# A fitted model's guesses for real and hypothetical materials (not first-principles results)

MgBe3Te4 [P-43m] / ML-r2SCAN shifted to the HSE06 gap / ideal PCE at 0.5 μm absorber thickness (direct transitions only): 2.2 %